Machine-learning estimates, not calculations

Ru₂Si (001) (Pnma)/Nd₂O₂Se (01-11) (P-3m1) | estimated r²SCAN+rVV10 (remark: this method failed a lab check: work of separation) | work of separation: 1.47 J m-2
Fm-3m HoS(100) on I41/amd YSi2(101) | estimated r²SCAN+rVV10 | work of separation: 1.45 J m-2
Ni₃B (010) (Pnma)/TmAu (111) (Pm-3m) | estimated r²SCAN+rVV10 | work of separation: 3.81 J m-2
Zr₃AlN (001) (Cmcm)/Li (100) (Im-3m) | estimated r²SCAN+rVV10 | work of separation: 1.76 J m-2
RbSmS₂ (0001) (R-3m)/PbBrF (001) (P4/nmm) | estimated r²SCAN+rVV10 | work of separation: 0.2 J m-2
P4mm PbTiO3(100) on I-42d CuPN2(101) | estimated r²SCAN+rVV10 | work of separation: 1.52 J m-2
ZrRu (110) (Pm-3m)/K₂Se (111) (Fm-3m) | estimated r²SCAN+rVV10 (remark: this method failed a lab check: work of separation) | work of separation: 0.86 J m-2
In (110) (I4/mmm)/ThSiO₄ (110) (I4₁/amd) | estimated r²SCAN+rVV10 (remark: this method failed a lab check: work of separation) | work of separation: 0.58 J m-2